In place of calculations or measurements, all entries below give a machine-learned model's estimate of what the named method would yield. Some random noise has been added.

The surrogate HSE06 value of the pairwise binding energy for the first-neighbour pair formed by Sb at a site normally held by Hf and one B atom in an interstitial position in hafnon, HfSiO4 (remark: all defects neutral) is 3.05 eV.
Surrogate HSE06 puts the pairing energy (isolated neutral defects minus neutral pair, positive if bound) for a defect pair in bulk 2H-MoS2 with a single Si atom replacing S next to one H atom in place of a host S atom at about 0.6 eV.
In this work, the defect-defect binding energy for La on the Ga sublattice immediately neighbouring the P_Ga substitutional defect in GaN (remark: all defects neutral) at the surrogate HSE06 level is 1.30 eV.
Surrogate HSE06 predicts the neutral complex binding energy for interstitial Ni paired with the Te_O substitutional defect at nearest-neighbour distance in rock-salt MgO to be 1.3 eV.
For reference, the surrogate HSE06 pair binding energy (neutral charge states, negative if unbound) for rock-salt MgO containing Cd occupying one Mg site and the Cr_Mg substitutional defect as nearest neighbours is about 0.84 eV.
The surrogate HSE06 prediction for the binding energy (energy released when two neutral defects form a neutral pair) of a defect pair in α-Al2O3 with Re substituting for Al next to B on the Al sublattice is 1.3 eV.
The short answer is that the surrogate HSE06 pair dissociation energy (energy needed to split the neutral pair into isolated neutral defects) for P on the As sublattice and one Sb atom in place of a host As atom on neighbouring sites in zinc-blende AlAs is 0.3 eV.
Turning to the 1NN complex of the H-on-N substitution with one O atom in an interstitial position in BN (F-43m), the surrogate HSE06 neutral binding energy (referenced to the two isolated neutral defects, positive if pairing is favoured) amounts to about 6.5 eV.
For a system consisting of Bi on the In sublattice next to the Pt interstitial in InGaZnO4 (P2/m), the surrogate HSE06 binding energy (cost of moving the two defects far apart, all species neutral) is 1.0 eV.
Surrogate HSE06 puts the pair dissociation energy (energy needed to split the neutral pair into isolated neutral defects) for an extra W atom between lattice sites and Hf occupying one Al site on neighbouring sites in wurtzite AlN at about 0.3 eV.
The surrogate HSE06 functional places the neutral-pair binding energy for the nearest-neighbour pair of C occupying one Se site and an interstitial S atom in zinc-blende ZnSe at about 2.8 eV.
Surrogate HSE06 puts the neutral-pair binding energy for an interstitial Pd atom adjacent to Ru on the Zn sublattice in wurtzite ZnO at about 1.1 eV.
Surrogate HSE06 defect-pair binding energy (all species neutral, positive for attraction) for the nearest-neighbour pair of Te substituting for O and one Si atom in place of a host O atom in β-Ga2O3: about -0.6 eV.
With the surrogate HSE06 functional, the neutral-pair binding energy for one Ti atom in an interstitial position adjacent to the Ca-on-In substitution in InP (F-43m) works out to 2.38 eV.
